Machine-learning estimates, not calculations

SrCO3(101) [Pnma] deposited on C(110) [Fd-3m] by surrogate r2SCAN+rVV10 -> W_sep 0.65 J m-2
P42/mnm TiO2(100) on I41/amd ScVO4(100) by surrogate r2SCAN+rVV10 -> W_sep 0.32 J m-2
Tl(0001) in contact with Co2Si-type Ni2Si(210) by surrogate r2SCAN+rVV10 (remark: this method has passed no lab check, and failed one on pairs that react) -> W_sep 1.64 J m-2
P63/mmc Ti3SiC2(0001) on I4/mmm OsAl2(001) by surrogate r2SCAN+rVV10 (remark: this method failed a lab check: work of separation) -> W_sep 3.72 J m-2
Er(10-11) [P6_3/mmc] deposited on TiAl(101) [P4/mmm] by surrogate r2SCAN+rVV10 -> W_sep 2.7 J m-2
YAg(110) [Pm-3m] deposited on MoC(11-20) [P-6m2] by surrogate r2SCAN+rVV10 -> W_sep 3.67 J m-2
Fm-3m PtIn2(110) on Pmmn TaNi3(010) by surrogate r2SCAN+rVV10 -> W_sep 3.39 J m-2
P63/mcm Sc5Si3(10-10) on Fm-3m Ag(111) by surrogate r2SCAN+rVV10 -> W_sep 2.35 J m-2
R-3c Al2O3(0001) on Fm-3m Mg2Sn(111) by surrogate r2SCAN+rVV10 -> W_sep 2.12 J m-2
P42/mnm IrO2(110) on Pm-3m Ti3AlC(100) by surrogate r2SCAN+rVV10 -> W_sep 4.79 J m-2
V3Sb(100) [Pm-3n] deposited on LaPd3(111) [Pm-3m] by surrogate r2SCAN+rVV10 -> W_sep 2.85 J m-2
CoPt(001) [P4/mmm] deposited on HfSiS(001) [P4/nmm] by surrogate r2SCAN+rVV10 -> W_sep 2.09 J m-2
Ta3B2(111) [P4/mbm] deposited on LuIr2(111) [Fd-3m] by surrogate r2SCAN+rVV10 -> W_sep 5.42 J m-2
AgLaOS(102) [P4/nmm] deposited on MgWO4(110) [P2/c] by surrogate r2SCAN+rVV10 -> W_sep 0.8 J m-2
ZnSiN2(100) [Pna2_1] deposited on GaN(10-10) [P6_3mc] by surrogate r2SCAN+rVV10 -> W_sep 3.97 J m-2
Ga2AsP(001) [P-4m2] [zincblende (100)] deposited on AlInP2(001) [P-4m2] [zincblende (100)] by surrogate r2SCAN+rVV10 -> W_sep 2.8 J m-2